Surrogate-model predictions

[ML-HSE06] hafnon, HfSiO4, complex of Sr at a site normally held by Si and a single Si atom replacing Hf at nearest-neighbour separation: fixed-charge binding energy (q = +2) = 2.13 eV
[ML-predicted HSE06] wurtzite GaN (P63mc), substitutional Si on the Ga sublattice next to a C atom at an interstitial site: binding energy (Fermi level at the conduction band's bottom) = 1.05 eV